Estimates for ideal, clean interfaces

[surrogate r2SCAN+rVV10] film of C2/m TaTe2(20-1) on Cmcm FeAl6(001): work of separation = 0.9 J/m²
[surrogate r2SCAN+rVV10] Pm-3m CuAu3(111) on Fm-3m Rh(110): work of separation = 3.4 J/m²
[surrogate r2SCAN+rVV10] film of Ibam SiS2(010) on I4mm Pb2ZrTiO6(100) [perovskite (110)]: work of separation = 0.3 J/m²
[surrogate r2SCAN+rVV10] film of P6422 TaSi2(0001) on Fd-3m LaRh2(111): work of separation = 3.3 J/m²
[surrogate r2SCAN+rVV10] film of Im-3m Cs(100) on Fd-3m LiGa(100): work of separation = 0.5 J/m²
[surrogate r2SCAN+rVV10] Im-3m K(111) on P4/mmm CuAu(101): work of separation = 1.3 J/m²
[surrogate r2SCAN+rVV10] film of P4/mmm PdHg(111) on P63/mmc Ti(0001): work of separation = 3.8 J/m²
[surrogate r2SCAN+rVV10] Fm-3m Au(110) on P21/m Pt6Si5(001): work of separation = 2.5 J/m²
[surrogate r2SCAN+rVV10] CuZn(110) on BN(0001) (layered boron nitride type) (remark: this method failed its lab check): work of separation = 0.4 J/m²
[surrogate r2SCAN+rVV10] film of Pnnm CaCl2(110) on C2/c Nb2O5(100): work of separation = 0.5 J/m²
[surrogate r2SCAN+rVV10] film of Fm-3m Al(111) on I4/mcm TiSb2(110): work of separation = 1.7 J/m²
[surrogate r2SCAN+rVV10] film of I-4 Ni3P(110) on P213 CoSi(100): work of separation = 3.3 J/m²